These calculated values have been blurred a little, so none is exact

{"formula": "cubic Y2O3", "sg": "Ia-3", "case": "Zr on Y's site next to a vacancy of Y", "xc": "approximate HSE06 hybrid DFT", "remark": "the host may rearrange around Zr_Y–v_Y(+1)", "(+/2-) thermodynamic transition level below the conduction band edge [eV]": 3.69}